# Estimates from a network trained on simulations (not first-principles results)

[ML-r²SCAN+U] MoSrAsO6 (P312, No. 149): maximum spin moment within an atomic sphere = 0.54 μ_B
[ML-r2SCAN] SrMnAgP (P4/nmm): maximum spin moment within an atomic sphere = 3.60 μ_B
[ML-r2SCAN] Mg3FeLa2 (Fmmm, No. 69): maximum spin moment within an atomic sphere = 2.65 μ_B
[ML-r²SCAN+U] WFeSc2O6 (P1, No. 1): maximum spin moment within an atomic sphere = 3.36 μ_B
[ML-r²SCAN+rVV10] UZrK2Se4 (P2/m, No. 10): maximum spin moment within an atomic sphere = 2.37 μ_B
[ML-r2SCAN] Mn3AlCoTe2Pd10 (P21/m, No. 11): maximum spin moment within an atomic sphere = 4.14 μ_B
[ML-r2SCAN] Al2V6Ti (C2/m, No. 12): maximum spin moment within an atomic sphere = 1.41 μ_B
[ML-r2SCAN] TaTiCr4Fe4Cu2 (F-43m): maximum spin moment within an atomic sphere = 2.42 μ_B
[ML-r2SCAN] IrMgSr2Se6 (Fm-3m, No. 225): maximum spin moment within an atomic sphere = 0.74 μ_B
[ML-r2SCAN] Cu2RhFe6 (C2/m): maximum spin moment within an atomic sphere = 3.01 μ_B
[ML-r2SCAN] Nb2MnV4Pd3 (P-4m2): maximum spin moment within an atomic sphere = 3.19 μ_B
[ML-r²SCAN+U] FeCu2F8 (P-3m1, No. 164): maximum spin moment within an atomic sphere = 4.00 μ_B
[ML-r2SCAN] PtMnRu2 (P4/mmm, No. 123): maximum spin moment within an atomic sphere = 3.54 μ_B
[ML-r2SCAN] Pb4Mn6ZrGe2 (P6/mmm, No. 191): maximum spin moment within an atomic sphere = 3.76 μ_B
[ML-r²SCAN+rVV10] Sn4CuTe5 (I4, No. 79): maximum spin moment within an atomic sphere = 0.38 μ_B
[ML-r2SCAN] PdCo2ScB (P4/mmm, No. 123): maximum spin moment within an atomic sphere = 1.18 μ_B
[ML-r2SCAN] CsNpO5C (P63/mmc, No. 194): maximum spin moment within an atomic sphere = 1.58 μ_B
[ML-r2SCAN] ZrCoCsS3 (P21/m, No. 11): maximum spin moment within an atomic sphere = 1.75 μ_B
[ML-r2SCAN] Co7Ca3B2 (P63/mmc, No. 194): maximum spin moment within an atomic sphere = 1.87 μ_B
[ML-r2SCAN] La2Ni6ZnGe (C2/m): maximum spin moment within an atomic sphere = 0.30 μ_B
[ML-r2SCAN] Sc3MnCa3Se8 (R-3m, No. 166): maximum spin moment within an atomic sphere = 4.44 μ_B
[ML-r2SCAN] Co2Pd4Ir5 (C2/m): maximum spin moment within an atomic sphere = 2.19 μ_B
[ML-r2SCAN] Mn6HfSe6 (P6/mmm, No. 191): maximum spin moment within an atomic sphere = 4.14 μ_B
[ML-r2SCAN] Co2MgBa2 (Pmm2, No. 25): maximum spin moment within an atomic sphere = 1.77 μ_B